Machine-learning estimates for known or invented materials.

junction between Al₀.₆₂₅Ga₀.₃₇₅As and Zn₀.₈₇₅Mg₀.₁₂₅Se, (110) orientation, at the in-plane lattice constant of Si
functional: ML-HSE06 + spin-orbit coupling
remark: this method failed a lab check
ΔE_v (Al₀.₆₂₅Ga₀.₃₇₅As relative to Zn₀.₈₇₅Mg₀.₁₂₅Se): 0.82 eV

AlAsSe₃ [C2/m], (201) slab, from the bulk band edges
functional: ML-r2SCAN+rVV10
VBM depth below vacuum: 5.53 eV